Wherever a method is named below, the value is a machine-learned estimate of what it would give, not a calculation or measurement. Some random noise has been added.

If surrogate r2SCAN+rVV10 is used for the Ag (111)/Ta-terminated tungsten carbide-structured TaN (0001) interface with C at 0.86 monolayer coverage (remark: this method has passed no lab check, and failed one on pairs that react), the resulting interfacial work of separation (both surfaces relaxed, impurity retained by the one that binds it more strongly) is 1.09 J/m^2.
Method: surrogate DFT-r2SCAN; property: work of separation (relaxed separated slabs minus the joined interface, per unit area, with the impurity on its preferred side); structure: a film of W (110) on ZnO (10-10) with H at an areal density of 7.0 nm^-2 at the interface (remark: not checked against measurements); value: about 1.3 J/m^2.
This section concerns Ag (111) on Si-terminated V3Si (111) with 10.6 atoms/nm² of Cl where the two meet (remark: this method has passed no lab check, and failed one on pairs that react), whose work of separation after relaxation in surrogate r2SCAN+rVV10 is 0.74 J/m^2.
With exchange and correlation described by surrogate r2SCAN+rVV10, the relaxed work of separation (cost per unit area of detaching the film, with the impurity on the more favourable face) for Au (111) bonded to LiNbO3 (11-20) with 2.4 atoms/nm² of B in between (remark: this method failed a lab check: a work of adhesion's change between two substrates) is 1.09 J/m^2.
In surrogate DFT-r2SCAN, the interfacial work of separation (both surfaces relaxed, impurity retained by the one that binds it more strongly) associated with a film of AgMg (110) on baddeleyite-structured ZrO2 (111) with S at 9.4 atoms per nm² at the interface (remark: not checked against measurements) is 0.52 J/m^2.
For the Ag (111)/RuO2 (110) interface after the addition of O at 7.7 atoms per nm² (remark: this method has passed no lab check, and failed one on pairs that react), surrogate r2SCAN+rVV10 gives the impurity-modified work of separation as 1.8 J/m^2.
Question: For TiAl (101)/CaO (001) with a sheet density of 1.0e15 H atoms per cm² between film and substrate (remark: not checked against measurements), what is the film-substrate work of separation (including relaxation, with the impurity remaining on the surface where it is more stable) in surrogate DFT-r2SCAN? Answer: 0.4 J/m^2.
System: CaF2 (110) coated with TiN (001), with an amount of O equivalent to 0.28 ML at the boundary (remark: not checked against measurements); functional: surrogate DFT-r2SCAN; interfacial work of separation (both surfaces relaxed, impurity retained by the one that binds it more strongly): about 0.6 J/m^2.
